ML estimates for materials that may not exist (not simulated directly)

ML-r2SCAN+U shifted to the HSE06 gap run on Ge4 O17 P1 Sr1 V3 [C2/c, monoclinic] finished: onset of direct absorption at 10 per μm = 4.7 eV
ML-r2SCAN run on Al1 Ge4 La2 Pt3 [P-4m2, tetragonal] finished: rms Fermi velocity = 6.6 ×10⁵ m/s
ML-r2SCAN run on In3 Ir5 [Cmcm, orthorhombic] finished: reflectance (650 nm) = 61 %
ML-r2SCAN+rVV10 run on C26H42Si2 [P-1, triclinic] finished: distance to the next valence band = 0.41 eV
ML-r2SCAN run on Bi1 Ge1 Nb4 [I422, tetragonal] finished: unscreened plasma energy of free electrons = 3.1 eV
ML-r2SCAN + SOC run on C1 O4 Sn1 [Cmmm, orthorhombic] finished: conduction spin splitting = 0 meV
ML-r2SCAN run on Ag4 Ca3 In4 [Immm, orthorhombic] finished: elastic constant (C44) = 20 GPa
ML-HSE06 run on Ge1 Mg1 N2 [I-42d, tetragonal], substitutional Zn impurity at the Mg site (remark: further charges may be stable) finished: transition level below conduction band (+1/0) = 3.8 eV
ML-r2SCAN run on Ga1 Pt2 Sb1 Zr2 [I-42d, tetragonal] finished: largest longitudinal g = 7 mV m/N
ML-r2SCAN run on Nb2 Re1 Ta3 [Cmmm, orthorhombic] finished: least unscreened plasma energy over polarisations = 5.9 eV
ML-r2SCAN run on Au11 Bi6 Re1 S6 Sb12 [P3, trigonal] finished: volume = 25 Å³ per atom
ML-r2SCAN+U run on As2 Ba1 Mn2 O8 [R-3, rhombohedral], (01-15) surface plane, from the bulk band edges finished: electron affinity = 3.5 eV
ML-r2SCAN+rVV10, against HSE06's band edges run on As4 Be1 Mg1 Sn2 [I-4, tetragonal], interstitial I finished: defect's deepest level, from the nearer band edge = 0.43 eV
ML-r2SCAN run on Y8Al4Zn3Te2 [P-62m] finished: permittivity at 633 nm (ε2) = 16
ML-r2SCAN+rVV10 run on Ba2 Cd1 N2 [Pbcm, orthorhombic] finished: isochoric specific heat at 298 K = 0.27 J/(g K)
ML-r2SCAN run on Ba1 Cu1 Ga2 Ni1 [I-4m2, tetragonal] finished: lowest plasmon = 11 eV
ML-optB86b-vdW run on GaSI [Pnnm] finished: volume = 30 Å³ per atom
ML-r2SCAN+rVV10 run on Ba1 Se1 Sr2 Te3 [Aem2, orthorhombic] finished: cohesive energy with spin-orbit coupling = 4.0 eV/atom
ML-r2SCAN+rVV10 run on K3H8C13Se3N5 [Pnma] finished: hole density of states mass = 5 m_e
ML-r2SCAN+U run on Br6 Cs2 K1 U1 [Fm-3m, cubic] finished: electron density of states mass = 1.5 m_e
ML-r2SCAN run on Cl3 O6 U1 Y3 [P63/m, hexagonal] finished: mean longitudinal polar phonon = 48 meV
ML-r2SCAN+rVV10 run on Pbam PbZrO3(100) on Pnma Ca3AsN(100) finished: interface dipole = 1.3 eV
ML-r2SCAN run on Au3Co3Se8 [R-3m] finished: reflectance (650 nm) = 46 %
ML-r2SCAN run on In1 Lu1 S6 Y2 [R3, rhombohedral] finished: largest thickness coupling k2 = 1.0 %